Q: What does ML-HSE06+SOC give for In0.5Ga0.5As0.0625Sb0.9375/Zn0.3125Mg0.6875S0.25Se0.75 on In0.25Ga0.75Sb(001) (remark: this method failed a lab check)?
A: The hole barrier from In₀.₅Ga₀.₅As₀.₀₆₂₅Sb₀.₉₃₇₅ into Zn₀.₃₁₂₅Mg₀.₆₈₇₅S₀.₂₅Se₀.₇₅ is 1.9 eV.

Q: What does ML-r²SCAN+rVV10 give for monolayer WSSe (S side down) on Ag(100)?
A: The unrelaxed work of separation W_sep is 0.7 J/m².

Q: What does an ML model of a learned potential give for amorphous Ge₀.₈₆Y₀.₁₄O₁.₉₃?
A: The mass per unit volume is 3.6 g/cm³.

Q: What does ML-r²SCAN+rVV10 give for amorphous Hf₀.₆₇Si₀.₁₉Zr₀.₁₄O₂ (remark: a learned potential made the glass)?
A: The ΔE_form is -3.6 eV/atom.

Task: estimate the ML model of the study of a defect (r²SCAN, against HSE06's band edges, with one trapped carrier's self-interaction removed) result for a Ge vacancy (VGe) in MgGe₂O₅ (P1̄, triclinic) (remark: further charges may be stable).
Answer: mid-gap defect formation energy in the most favourable chemical-potential limit 6.0 eV

Q: What does ML-r²SCAN+U+rVV10 give for NaCo(C₂H₈N₂)(CO₃)₂·H₂O (P2/c, monoclinic)?
A: The enthalpy of formation is -0.9 eV/atom.

Task: estimate the ML-r²SCAN+U+rVV10 result for Cs₂ScCrHg₂Cl₁₂ (Pm, monoclinic).
Answer: electron effective mass m* 6 m_e

Q: What does ML-r²SCAN+rVV10, quasi-harmonic to first order give for AgYTe₂ (P3̄m1, trigonal)?
A: The r2SCAN-calculated average linear thermal expansivity at T = 300 K is 18 ×10⁻⁶ K⁻¹.

Q: What does ML-HSE06 give for Ni on Hg's site in HgGa2S4 (I-42m) (remark: further charges may be stable)?
A: The ε(0/+) − E_v is 0.1 eV.

Q: What does ML-r²SCAN give for TlAlO₃ (Pnma, orthorhombic) (300 K)?
A: The phonon thermal conductivity of the isotopically pure crystal is 6 W/(m K).

Q: What does ML-r²SCAN+rVV10 give for KPbRhCl₆ (P3̄1c, trigonal)?
A: The electron effective mass m* is 7 m_e.

Q: What does ML-r²SCAN+rVV10 give for amorphous As₁₈Si₄₂Te₄₀ (remark: a learned potential made the glass)?
A: The density (d) is 4.2 g/cm³.

Task: estimate the ML-r²SCAN result for YTiFe₁₁C (Imm2, orthorhombic).
Answer: enthalpy of formation -0.1 eV/atom

Q: What does ML-r²SCAN+rVV10 give for Sr₂ZnP₂ (Ibam, orthorhombic)?
A: The shear modulus G is 31 GPa.

Q: What does ML-HSE06+SOC give for the InP/In₀.₆₂₅Ga₀.₃₇₅As₀.₁₂₅P₀.₈₇₅ heterojunction (substrate: ZnSe(001)) (remark: this method failed a lab check)?
A: The hole barrier from InP into In₀.₆₂₅Ga₀.₃₇₅As₀.₁₂₅P₀.₈₇₅ is 0.0 eV.

Q: What does ML-r²SCAN+rVV10 give for Np2Tl3Si6S21O (F222)?
A: The hole effective mass m_h* is 4 m_e.

Task: estimate the ML-HSE06+SOC result for the In₀.₁₈₇₅Al₀.₅Ga₀.₃₁₂₅Sb/AlSb heterojunction (substrate: GaSb(001)) (remark: this method failed a lab check).
Answer: electron barrier from In₀.₁₈₇₅Al₀.₅Ga₀.₃₁₂₅Sb into AlSb 0.0 eV

Q: What does ML-HSE06+SOC give for the In₀.₈₁₂₅Al₀.₁₈₇₅As₀.₄₃₇₅P₀.₅₆₂₅/In₀.₂₅Al₀.₇₅As₀.₈₇₅P₀.₁₂₅ heterojunction (substrate: In₀.₅Al₀.₅As(001)) (remark: this method failed a lab check)?
A: The electron barrier from In₀.₈₁₂₅Al₀.₁₈₇₅As₀.₄₃₇₅P₀.₅₆₂₅ into In₀.₂₅Al₀.₇₅As₀.₈₇₅P₀.₁₂₅ is 0.4 eV.

Task: estimate the ML-r²SCAN result for the (010) facet of MnV₃Co₃Cu₇Ir₃Rh₃ (Cmmm, orthorhombic).
Answer: vacuum work function 4.7 eV

Task: estimate the ML-r²SCAN with hybrid band edges result for a film of SmScO₃ on InAs (remark: a learned potential made the glass; this method failed a lab check; 4f levels left out).
Answer: electron tunneling barrier 3.2 eV

Task: estimate the ML-r²SCAN result for Ta₂N₃F (Amm2, orthorhombic) (300 K).
Answer: phonon thermal conductivity of the isotopically pure crystal 10 W/(m K)

Task: estimate the ML-r²SCAN result for Tl₂NaNbOF₅ (I4mm, tetragonal).
Answer: electron effective mass m* 2.5 m_e

Task: estimate the ML-r²SCAN on a learned potential's paths result for V_{La} migration in LaAgSb (P6̄2m, hexagonal) (path: the easiest).
Answer: migration barrier 2.0 eV

Q: What does ML-HSE06 give for the (101̄0) facet of LiLuTe₂ (P3̄m1, trigonal) (from the bulk band edges)?
A: The E_vac − E_VBM is 5.5 eV.